Estimated by a model fitted to DFT

* monoclinic HfO2, sulfur at an oxygen site beside a Fe_Hf substitution: ML-predicted HSE06 binding energy of the pair in charge state -2 0.94 eV
* 4H-SiC in P63mc, first-neighbour pair formed by one Ge atom in place of a host C atom and substitutional O on the Si site: ML-estimated HSE06 pair binding energy (Ge_C(0) + O_Si(-2) → Ge_C–O_Si(-2)) 2.03 eV